Estimated by a model fitted to DFT

monoclinic ZrO₂ (P2₁/c, no. 14), As replacing O adjacent to F in an interstitial position (As_O–Fᵢ) by ML-predicted hybrid DFT (HSE06) => pairing energy ((As_O–Fᵢ)⁻² from As_O⁻¹ + Fᵢ⁻¹, positive = bound) 0.24 eV
ZnO, Sn replacing Zn adjacent to Ni in an interstitial position (Sn_Zn–Niᵢ) by ML-hybrid DFT (HSE06) => pairing energy ((Sn_Zn–Niᵢ)⁺³ from Sn_Zn⁺² + Niᵢ⁺¹, positive = bound) -1.12 eV